Estimated by a model fitted to DFT

sapphire (Al2O3), complex of fluorine at an oxygen site and a chromium atom at an interstitial site by ML-predicted HSE06 (remark: shallow levels aren't counted) -> +3/+2 thermodynamic level (from VBM) 3.05 eV
monoclinic ZrO2, Ti at a Zr site paired with an extra, interstitial Cr atom by ML-HSE06 (remark: shallow levels aren't counted) -> transition level for -1/-2 relative to the VBM 4.94 eV
monoclinic HfO2, one N atom in an interstitial position in the first coordination shell of Al at a site normally held by Hf by ML-predicted HSE06 (remark: shallow levels aren't counted) -> transition level above valence band (0/-2) 3.07 eV
bulk 2H-WS2, interstitial Fe beside substitutional Cl on the S sublattice by surrogate HSE06 (remark: shallow levels aren't counted) -> transition level above valence band (+1/0) 1.21 eV
h-BN in P63/mmc, substitutional Ta on the B site in the first coordination shell of Al occupying one B site by ML-HSE06 (remark: shallow levels aren't counted) -> transition level for +1/0 relative to the VBM 3.06 eV
wurtzite ZnO in P63mc, S-on-O substitution next to the Mn_i defect by estimated HSE06 (remark: shallow levels aren't counted) -> transition level for +1/0 relative to the VBM 2.21 eV
zinc-blende InP, 1NN complex of interstitial H with Hf occupying one In site by ML-HSE06 (remark: shallow levels aren't counted) -> location of ε(+2/0) above the valence band edge 0.81 eV
β-Ga2O3, N-on-O substitution directly beside one Ta atom in place of a host Ga atom by estimated HSE06 (remark: shallow levels aren't counted) -> position of the +4/+3 level above the VBM 0.33 eV
diamond, Au on C's site next to interstitial F by ML-estimated HSE06 (remark: shallow levels aren't counted) -> energy of the -1/-2 transition above the valence band top 3.08 eV
4H-SiC in P63mc, Y_Si substitutional defect in the first coordination shell of one H atom in an interstitial position by surrogate HSE06 (remark: shallow levels aren't counted) -> ε(0/-2) − E_V 2.72 eV
CaF2 in Fm-3m, W occupying one Ca site as a nearest neighbour of the C_i defect by surrogate HSE06 (remark: shallow levels aren't counted) -> transition level above valence band (0/-1) 7.26 eV
hexagonal La2O3, vacancy of La next to interstitial Co by ML-HSE06 (remark: shallow levels aren't counted) -> location of ε(-3/-4) above the valence band edge 5.24 eV